Rough figures, taken from calculations and perturbed at random

Formula	Symmetry	Case	Method	Remark	(-2/-4) defect level above the top of the valence band [eV]
monoclinic hafnium dioxide	P21/c	magnesium–strontium complex (Mg_{Hf}–Sr_{Hf})	approximate HSE	the host may rearrange around Mg_Hf–Sr_Hf(-2); Mg_Hf–Sr_Hf(-4) may not be converged	2.34